Estimates, from a fitted model

Columns: ML-estimated static dielectric constant; ML-estimated thermal conductivity [W/m·K]; ML-estimated bulk modulus [GPa]; ML-estimated formation enthalpy [eV per atom]; ML-estimated volume per atom [Å³]
LiClO3 (#173) 5.6, 1.70, 27.0, -0.78, 12.8
BaGe(BO3)2 9, 4.02, 97, -2.70, 11.7
Ba1.92Nd0.04Ce0.04Mg0.94Mn0.06Ge2O7 (P-421m) 9, 2.05, 87, -2.71, 16.3
Ba2YNbCe0.016O5.7907Hg0.2413 45, 1.92, 137, -3.32, 15.2
Ti0.25Zr0.25Hf0.25Ge0.0125Sn0.2375O2 27, 2.76, 181, -3.16, 11.4
TaAlIn3Te6 28, 0.54, 23.2, -0.42, 32
CsNdNb2S7 28, 0.63, 34.1, -1.45, 25
Rb5CrF8 5.8, 0.95, 35.3, -3.04, 19.1
Hf7SnHgO17 21, 2.26, 193, -3.33, 12.0
NiS4W 15, 5.9, 54, -0.56, 17.5
Co(AsS3)2 13, 3.93, 29.2, -0.23, 20
Hf3O10Sr4 (#139) 29, 3.16, 151, -3.64, 14.3
Ba2ZnSO6 13, 2.04, 86, -2.51, 14.2
GaScO3 (Pnma) 20, 6.4, 204, -3.08, 10.2
Si0.99Zn0.01 12, 59, 94, -0.05, 20
Cu1.93Zn0.98Si1.03SSe3 10, 1.60, 78, -0.57, 20